Surrogate-model predictions

Compound; Method; Remark; Work of separation [J/m²]
I4/mmm WSi2(001) on Fm-3m RbCl(100); ML-predicted r2SCAN+rVV10; this method failed a lab check: work of separation; 0.36
I41/amd Mo2N(100) on Fd-3m LaPt2(110); ML-predicted r2SCAN+rVV10; -; 2.72
Mg(0001) on top of molybdite-type MoO3(100); ML-predicted r2SCAN+rVV10; this method failed a lab check: a work of adhesion's change between two substrates; 3.06
Cmcm TiSi2(001) on Fm-3m Pd(100); ML-predicted r2SCAN+rVV10; -; 4.69
MoN(11-20)/OsP2(001); ML-predicted r2SCAN+rVV10; this method failed a lab check: work of separation; 3.68
MgPd(110)/NiS(11-20); ML-predicted r2SCAN+rVV10; -; 1.84
Zn(0001) on top of GeO2(110) (rutile type); ML-predicted r2SCAN+rVV10; this method failed a lab check: a work of adhesion's change between two substrates; 0.83
Pm-3n V3Sn(100) on R-3c IrF3(10-11); ML-predicted r2SCAN+rVV10; this method failed a lab check: work of separation; 4.24